Throughout this document, values are a machine-learned model's estimates of what the named functional would produce, not calculations or measurements. Some random noise has been added.

Going by surrogate r²SCAN, the interfacial segregation energy (energy at the preferred interface site, taking the semiconductor interior as zero) for a substitutional indium atom where Ca5Si3 meets Ge(111) (remark: an idealized interface) should be -0.8 eV.
The surrogate HSE06 value of the interstitial detachment energy (cost of moving the added interstitial far from the cluster, all species neutral) for the defect in diamond-cubic Ge (Fd-3m) made by adding an extra sodium atom between lattice sites to a vacancy decorated with four P on adjacent substitutional sites is about 2.55 eV.
Method: surrogate HSE06; property: binding energy (positive if they attract) (between neutral defects); structure: a vacancy of Ga next to Fe on Ga's site in zinc-blende GaSb (F-43m); value: 0.6 eV.
Estimated Eb for neutral pair from neutral constituents (isolated defects minus complex) for the Na-Ni pair (Na(Si)–Ni(i)) in zinc-blende SiGe (an ordered alloy) (surrogate HSE06): 2.0 eV.
If surrogate r²SCAN is used for the YCu2/Si(111) interface with tin substituting for Si (remark: an idealized interface), the resulting segregation energy (best interface site versus semiconductor bulk, negative values favour pile-up) is -0.3 eV.
If you need the binding energy for neutral pair from neutral constituents (> 0 is attractive) for the S–Al complex (S_{i}–Al_{Ge}) in germanium, surrogate HSE06 gives about 0.7 eV.
The surrogate r²SCAN prediction for the best-site segregation energy (interface minus semiconductor interior) of substitutional arsenic at the interface of Si(111) with an overlayer of TaRu (relaxed from COD 1523017) (remark: an idealized interface) is -0.5 eV.
If surrogate r²SCAN is used for Sb(0001) on ZrO2-terminated BaZrO3(001) with chlorine at a coverage of 0.38 ML where the two meet (remark: not checked against measurements), the resulting relaxed separation energy per unit area is 0.3 J/m2.
For Sb on SiGe(110) with a single chlorine interstitial at the interface (remark: an idealized interface), surrogate r²SCAN gives the segregation energy (final minus initial energy as the dopant leaves the semiconductor interior for the best interface site) as -2.90 eV.
Property: segregation energy (final minus initial energy as the dopant leaves the semiconductor interior for the best interface site); system: one cobalt atom in an interstitial position at the interface of Au2Ga on Ge(100) (remark: an idealized interface); surrogate r²SCAN value: -1.64 eV.
